Estimates from a network trained on simulations for real and hypothetical materials (not calculations):

crystal	space group	functional	remark	result
GaInMg2Pt18Zr2	#123	ML-DFT (r2SCAN)	-	formation energy -0.76 eV per atom
Al0.875Ga0.125As0.9375P0.0625/ZnSe0.875S0.125 heterojunction, pseudomorphic on Si(001)	-	ML-HSE06+SOC	this method failed a lab check	electron barrier from the first layer into the second 0.03 eV
Fm-3m Ar(111) on I41/a CaZnF4(112)	-	ML-r2SCAN+rVV10 with HSE06 band edges	-	valence offset (film less substrate) -0.83 eV
MgMo4Rh5 (110) surface	#123	ML-DFT (r2SCAN)	-	surface energy 2.49 J/m²